About these data: all values are estimated by a machine-learned model of the named method and are neither calculated nor measured. Some random noise has been added.

For a system consisting of a single W interstitial at the buried interface of ZrW₂-covered Si (111) (remark: an idealized interface), the surrogate r²SCAN segregation energy (best interface site versus semiconductor bulk, negative values favour pile-up) is about -1.95 eV.
The surrogate r²SCAN segregation energy (best interface site versus semiconductor bulk, negative values favour pile-up) for C at an interstitial site in the interfacial region of Sb/Si (111) (remark: an idealized interface) is -1.32 eV.
Property: segregation energy per dopant atom; system: the Ag_i defect at the interface of ScSi on SiGe (110) (remark: an idealized interface); surrogate r²SCAN value: -2.6 eV.
Evaluating the segregation energy (energy change on moving the dopant from inside the semiconductor to its most stable interface site) for substitutional Bi at the ZrMo₂/Si (001) interface (remark: an idealized interface) with surrogate r²SCAN gives -1.8 eV.
For the Ti interstitial in the interfacial region of ScPt/Si (111) (remark: an idealized interface), surrogate r²SCAN gives the dopant segregation energy (positive if the dopant prefers the semiconductor interior to every interface site) as -1.0 eV.
Within the surrogate r²SCAN approximation, the best-site segregation energy (interface minus semiconductor interior) for the Be-on-Ge substitution at the buried interface of Sn-covered Ge (001) (remark: an idealized interface) takes the value -0.2 eV.
Modelling a single Zr interstitial located at the SiGe (110)/Ti (hcp) boundary (remark: an idealized interface) with surrogate r²SCAN, one finds that the segregation energy (minimum dopant energy over interface sites minus its energy within the semiconductor) is about -2.6 eV.
Estimated energy of segregation (dopant at the optimal interface site minus dopant in the semiconductor) for an interface between Sc₀.₉Si₀.₁O₁.₅₅ and Ge (001) containing substitutional Al on the Ge site (remark: an idealized interface; a learned potential made the glass) (surrogate r²SCAN): -1.4 eV.
The table lists the surrogate r²SCAN segregation energy (minimum dopant energy over interface sites minus its energy within the semiconductor) for substitutional Al at the interface of LaNi₃ (relaxed from COD 1539220) on Si (111) (remark: an idealized interface) as -1.5 eV.
For an extra Cl atom between lattice sites at the interface that SiGe (001) forms with NiAs (remark: an idealized interface), the bulk-to-interface segregation energy at the surrogate r²SCAN level of theory is -3.1 eV.
